These calculated values have been blurred a little, so none is exact

Compound, Symmetry, Case, Functional, "Eb (F_{O}• + Hf_{Y}• → (F_{O}-Hf_{Y})••, isolated defects minus complex) [eV]"
cubic Y2O3, Ia-3, F on O's site next to Hf on Y's site, approximate HSE06 hybrid DFT, -0.4